These calculated values have been blurred a little, so none is exact

crystal; symmetry; system; functional; remark; result
polar orthorhombic HfO2; -; interstitial Ar atoms, q = 0; approximate r2SCAN; -; kinetic barrier to long-range diffusion (along [1 0 0]) 1.61 eV
In2O3; Ia-3; migration of interstitial Cr, bixbyite, charge +3, unpaired electrons: 3; approximate r2SCAN; r2SCAN's barrier changed by -0.30 eV from the smaller supercell to the larger, so it may not be converged in the cell's size; energy barrier for diffusion (excluding formation) (in all three dimensions) 1.25 eV
theta-Al2O3; C2/m; N on O's site next to Si on Al's site; approximate HSE06; -; neutral complex dissociation energy 5.48 eV
GaSb; F-43m; aluminum hopping via vacancies, zinc-blende, on Ga's site, paired with a vacancy of Ga, charge -3; approximate r2SCAN; -; migration energy (in all three dimensions) 1.88 eV
zinc-blende GaAs; F-43m; Zn replacing a Ga atom paired with a Ga vacancy; approximate HSE06; "Zn_Ga–v_Ga(0) can rearrange into a lower defect; the host may rearrange around Zn_Ga–v_Ga(0); the host may rearrange around Zn_Ga–v_Ga(-1); Zn_Ga–v_Ga can rearrange into a lower defect"; energy of the 0/-1 transition above the valence band top -0.16 eV
cubic BN; -; C_B substitution paired with a missing boron atom; approximate HSE06; -; energy of the +1/0 transition above the valence band top 1.43 eV
B1 MgO; -; B_Mg substitution next to a Ti atom occupying a Mg site; approximate HSE06; B_Mg–Ti_Mg can rearrange into a lower defect; transition level above valence band (+3/+2) 3.63 eV
β-Ga2O3; -; nearest-neighbor pair of Li at a Ga site and F on the O site; approximate HSE06; -; ε(+1/0) measured down from the conduction band edge 2.97 eV